# Approximate values from a learned model for materials that may not exist

- ZnTiHfC [R3m]: ML-r2SCAN+rVV10 enthalpy of formation -0.62 eV per atom
- In8Al23BP32 [P-42m]: ML-DFT (r2SCAN) estimated bandgap energy 1.90 eV
- TaSbO5 [P21/c]: ML-hybrid DFT (HSE06) enthalpy of formation -2.12 eV per atom
- Hg solute in Co at 450 K: ML-DFT (r2SCAN) free energy of grain boundary segregation -0.73 eV